{"formula": "FrY(BH4)4", "sg": "I41/a, No. 88", "xc": "ML-HSE06", "predicted Eg [eV]": 7.46}